Machine-learning estimates, not calculations

4H-SiC (P63mc), Sn on Si's site next to interstitial Co / ML-HSE (remark: shallow levels aren't counted) / E(2+/+) - E_VBM 0.56 eV
zinc-blende BAs, B-vacancy-assisted migration of B-site Sr, +2 charge state / surrogate r²SCAN / migration barrier 3.76 eV
diamond-cubic Ge (Fd-3m), Cu(Ge)–Mg(Ge) center / ML-HSE / pair binding energy (positive means attraction) for Cu(Ge)′ + Mg(Ge)′′ + 2 h⁺ ⇌ (Cu(Ge)-Mg(Ge))′ 0.76 eV
zinc-blende GaP, P-vacancy-assisted migration of P-site Br, -1 charge state / ML-predicted r²SCAN / migration barrier 2.86 eV
indium gallium zinc oxide (InGaZnO4) (P2/m), Re(In)–Sn(Ga) center, chemically ordered alloy / ML-predicted HSE / pair binding energy (positive means attraction) for Re(In)^••• + Sn(Ga)^• ⇌ (Re(In)-Sn(Ga))^•••• -0.86 eV
bixbyite In2O3, Si(O)–Be(i) center / ML-estimated HSE / pair binding energy (positive means attraction) for neutral defects 1.69 eV
α-quartz GeO2, Fe(i) migration, +1 charge state / ML-HSE / migration barrier 0.21 eV
Si-I, In(Si)–Mn(i) center / ML-estimated HSE / pair binding energy (positive means attraction) for In(Si)′ + Mn(i)^•• ⇌ (In(Si)-Mn(i))^• 1.15 eV
alpha-Al2O3 (R-3c), Ni(Al)–Ta(Al) center / surrogate HSE (remark: shallow levels aren't counted) / E(3−/4−) - E_VBM 8.06 eV
hexagonal La2O3 (P-3m1), Sc on La's site next to interstitial O / ML-predicted HSE / pair binding energy (positive means attraction) for neutral defects 0.27 eV
beta-Ga2O3 (C2/m), Te(O)–O(i) center / ML-HSE (remark: shallow levels aren't counted) / E_CBM - E(4+/3+) 3.27 eV
m-ZrO2, Cu(Zr)–Hf(Zr) center / ML-predicted HSE / pair binding energy (positive means attraction) for Cu(Zr)^• + Hf(Zr)^× ⇌ (Cu(Zr)-Hf(Zr))^• 0 eV
beta-Si3N4, Al(Si)–O(N) center / ML-predicted HSE (remark: shallow levels aren't counted) / E(0/2−) - E_VBM 4.79 eV
HfO2 (Pca21), P on O's site next to interstitial Na / estimated HSE / pair binding energy (positive means attraction) for P(O)^••••• + Na(i)^• ⇌ (P(O)-Na(i))^•••••• -0.51 eV
sinoite (Si2N2O), P(Si)–S(N) center / ML-predicted HSE / pair binding energy (positive means attraction) for P(Si)′ + S(N)′ ⇌ (P(Si)-S(N))′′ 1.65 eV
zinc-blende SiGe (F-43m), N(Ge)–Sn(Ge) center, chemically ordered alloy / surrogate HSE (remark: shallow levels aren't counted) / E(+/0) - E_VBM 0.37 eV
zinc-blende ZnSe (F-43m), B on Zn's site next to B on Zn's site / ML-HSE (remark: shallow levels aren't counted) / E(2+/0) - E_VBM 1.83 eV
wurtzite GaN, Ag(Ga)–Vac(Ga) center / ML-predicted HSE (remark: shallow levels aren't counted) / E(2−/3−) - E_VBM 2.46 eV
wurtzite ZnO (P63mc), C(O)–Cl(O) center / ML-estimated HSE / pair binding energy (positive means attraction) for neutral defects 1.14 eV
HfZrO4 (Pc), vacancy of Hf next to a vacancy of Zr, an ordered alloy / ML-estimated HSE (remark: shallow levels aren't counted) / E(4−/6−) - E_VBM 2.47 eV
C (Fd-3m), Al(C)–Cl(i) center / surrogate HSE / pair binding energy (positive means attraction) for Fermi energy at mid-gap 2.12 eV
cubic Sc2O3, Sb(Sc)–Zn(Sc) center / ML-predicted HSE (remark: shallow levels aren't counted) / E_CBM - E(+/−) 2.01 eV
MgO (Fm-3m), La on Mg's site next to interstitial F / estimated HSE (remark: shallow levels aren't counted) / E(2+/+) - E_VBM 0.19 eV
zinc-blende GaAs (F-43m), Ga on As's site next to interstitial Na / ML-HSE / pair binding energy (positive means attraction) for neutral defects 1.45 eV
rutile TiO2, Sr(Ti)–Vac(O) center / ML-HSE / pair binding energy (positive means attraction) for neutral defects 5.48 eV
α-quartz SiO2 (P3221), I(O)–Zn(Si) center / ML-predicted HSE (remark: shallow levels aren't counted) / E(2+/+) - E_VBM 0.83 eV
cuprite Cu2O, P(i) migration, +1 charge state / estimated r²SCAN / migration barrier 0.8 eV
wurtzite BeO, I(i) migration, -1 charge state / estimated HSE / migration barrier 1.89 eV
w-AlN, Hf(Al)–Co(i) center / surrogate HSE / pair binding energy (positive means attraction) for Hf(Al)^• + Co(i)^•• ⇌ (Hf(Al)-Co(i))^••• -1.09 eV
zinc-blende CdTe, Vac(Cd)–N(i) center / ML-estimated HSE / pair binding energy (positive means attraction) for Vac(Cd)′′ + N(i)^× ⇌ (Vac(Cd)-N(i))′′ 0.32 eV
rhombohedral LaAlO3, Co(i) migration, +2 charge state / ML-estimated r²SCAN / migration barrier 2.19 eV
GaSb (F-43m), Br migration by the interstitial mechanism, zinc-blende, charge +1 / surrogate r²SCAN / migration barrier 0.97 eV